Values estimated by a neural network for possibly hypothetical materials.

Calculations on tetragonal Cu2 Ga3 Li1 S8 Te4 Zn6 in I-42m, no. 121 (at 300 K) with ML-DFT (r2SCAN) yield a κ-weighted median phonon speed of 2.33 km/s. With ML-r2SCAN shifted to the HSE06 gap, we obtain for Nd3Si2N8I in I-42m an ideal PCE at 0.5 μm absorber thickness (direct transitions only) of 1.5 %. Calculations on tetragonal In1 Mg6 Pt1 in P4/nmm, no. 129 with ML-DFT (r2SCAN) yield a ρλ along the worst axis of 14.2 ×10⁻¹⁶ Ω m². Calculations on CaBaMg2Au4 in R-3m with ML-DFT (r2SCAN) yield a ρλ of 16.0 ×10⁻¹⁶ Ω m².